Output of a DFT surrogate for known or invented materials

When ZrIrGa (Cmcm) is calculated with ML-r2SCAN, the elastic constant (C66) is 71.4 GPa.
We ran ML-r2SCAN on intermetallic Zr12Zn7In4Fe (#12) and found that its elastic constant (C66) is 54.5 GPa.
We ran ML-r2SCAN on intermetallic YZr2AlGa6 (#25) and found that its elastic constant (C66) is 87.8 GPa.
We ran ML-r2SCAN on Li3Gd(CO3)3 (#40) and found that its elastic constant (C66) is 38.8 GPa.